Approximate values: calculated results with some random noise added.

The value we adopt for the approximate PBE0 trap level E_t − E_v (+6/+7) of a vacant O site paired with substitutional N on the O site (VO–NO) in hexagonal La2O3 (remark: N_O–v_O(+7) has rearranged away from the named sites; N_O–v_O(+7) may not be converged; N_O–v_O(+6) has rearranged away from the named sites; N_O–v_O(+6) may not be converged; a level of N_O–v_O may be missing) is 1.2 eV.
With the approximate r2SCAN meta-GGA functional, the lowest calculated energy vs. the NN pair (charge -1, separation 3.73 Å) for a vacant Ga site paired with substitutional F on the N site (VGa–FN) in wurtzite GaN (P63mc, hexagonal) works out to 1.98 eV.
The E_m (3D, upper bound) obtained with approximate r2SCAN meta-GGA for vacancy-assisted diffusion of substitutional Y on Ge sites in GeO2 (P42/mnm, tetragonal, rutile, 5- charge state) (remark: The guest and the vacancy have formal charges of one sign, so they may repel, and be kept together only by the definition) is 2.7 eV.
In this work, the electron Schottky barrier shift Δφ_Bn for a-Ti0.33Si0.67/Si (contact sample 3, dopant: P_Si, plane 3, site 1, NN: 4 Si) at the approximate r2SCAN (VASP, unrelaxed, k points: 4) level is about -0.69 eV.
The approximate r2SCAN meta-GGA number for the energy of the highest-lying transition state in which the impurity atom moves of vacancy-assisted diffusion of substitutional N on O sites in O2Ti (P42/mnm, tetragonal, rutile, 1+ charge state) (remark: The test that the top is a first-order saddle didn't settle) is 1.77 eV.
Modelling Mo interstitial migration in SeZn (F-43m, cubic, zinc-blende, 1+ charge state, unpaired electrons: 1) (remark: The search reached its limit of time before it had tried every likely hop, so a lower path is likelier than usual; If the spin changes on the way, to 3 unpaired electrons, the barrier in r2SCAN could be as low as 0.98 eV; If the spin changes on the way, to 5 unpaired electrons, the barrier in r2SCAN could be as low as 0.67 eV) with approximate r2SCAN meta-GGA, one finds that the migration barrier in all three dimensions is about 1.36 eV.
Question: For substitutional C on the Si site paired with substitutional B on the Si site (CSi–BSi) in beta-N4Si3 (remark: some electrons of B_Si–C_Si(-4) may be the host's own; B_Si–C_Si(-4) may not be converged), what is the trap depth E_c − E_t (-4/-3) in approximate HSE06 hybrid DFT? Answer: 0.4 eV.
With approximate HSE06 hybrid DFT, the complex binding energy (positive if bound) for Fermi energy at mid-gap for F on O's site next to a vacancy of Zr in ZrSiO4 (I41/amd) (remark: v_Zr(-4) may not be converged) is about 2.2 eV.
The migration barrier within the (0 0 1) plane obtained with approximate r2SCAN meta-GGA for vacancy-assisted diffusion of substitutional Ga on Al sites in AlN (P63mc, hexagonal, wurtzite, 3- charge state) is about 2.3 eV.
The approximate HSE06 hybrid DFT prediction for the complex binding energy (positive if bound) for neutral defects of substitutional N on the O site paired with substitutional F on the O site (NO–FO) in hafnon (HfO4Si) is about 4.2 eV.
The approximate HSE06 hybrid DFT result for the complex binding energy (positive if bound) for neutral defects of a vacant C site paired with substitutional O on the C site (VC–OC) in 3C-CSi is 2.04 eV.
For substitutional W on the Hf site paired with substitutional Si on the Hf site (WHf–SiHf) in ordered Hf0.5Zr0.5O2 (Pc, monoclinic, ordered mixed crystal), approximate HSE06 hybrid DFT gives the trap level E_t − E_v (-1/0) as 4.59 eV.
Note that the approximate HSE06 hybrid DFT trap depth E_c − E_t (0/+1) for substitutional Hf on the Al site paired with substitutional Ga on the Al site (HfAl–GaAl) in wurtzite AlN is about 0.89 eV.
Based on approximate r2SCAN meta-GGA, the metastable trap level E_t − E_v (+5/+6) for a vacant O site paired with substitutional N on the O site (VO–NO) in hexagonal La2O3 (remark: N_O–v_O(+6) has rearranged away from the named sites; N_O–v_O(+6) may not be converged; a level of N_O–v_O may be missing) is estimated at about 0.97 eV.
